AsIn2LiSe2 (space group No. 115)
functional: ML-hybrid DFT (HSE06)
estimated least direct gap: 1.37 eV